Properties predicted by machine learning for possibly hypothetical materials (not calculations):

When BiNaSe$_2$ (R$\bar{3}$m) is calculated with ML-r2SCAN shifted to the HSE06 gap, the ordinary index n$_o$ at 589 nm (E ⊥ c) is 4.0.
When SiNb$_3$W$_2$In$_6$ (Immm) is calculated with ML-DFT (r2SCAN), the optical reflectivity R at 550 nm is 51 %.
We ran ML-r2SCAN shifted to the HSE06 gap on YBaKSi$_2$O$_7$ (P2$_1$/c) and found that its ideal solar cell efficiency for a 0.5 μm thick absorber with direct absorption only is 0 %.
When V$_2$GeAs (R$\bar{3}$m) is calculated with ML-DFT (r2SCAN), the density of states at the Fermi level is 0.47 per eV per atom.
We ran ML-DFT (r2SCAN) on YCrPt6 (P4/mmm) and found that its transverse contraction ratio is 0.33.
We ran ML-r2SCAN+rVV10 shifted to the HSE06 gap on Cs6Au3BrCl2 (C2/m) and found that its Δn(589 nm) is 0.014.
We ran ML-DFT (r2SCAN) on GaIrYbLa (Amm2) and found that its ρ × λ (worst axis) is 30 ×10⁻¹⁶ Ω m².
We ran ML-r2SCAN+rVV10 on C$_{10}$H$_6$GeN$_4$NiS$_4$ (P4$_2$/mmc) and found that its C13 is 12 GPa.
We ran ML-r2SCAN+U shifted to the HSE06 gap on Rb2Ca3O8 (C2/m) and found that its optical absorption edge at 10 μm⁻¹ (direct transitions only) is 6.1 eV.
When ordered NiGe$_{0.5}$Si$_{0.5}$ (P2$_1$) is calculated with ML-DFT (r2SCAN), the absolute spin polarisation at the Fermi level is 4 %.
We ran ML-DFT (r2SCAN) on Cd2HfO4 (P21/c) and found that its specific heat at constant volume at 298 K is 0.30 J/g·K.
We ran ML-DFT (r2SCAN) on Mg$_3$AuNi$_2$ (P4/mmm) and found that its optical reflectivity R at 650 nm is 64 %.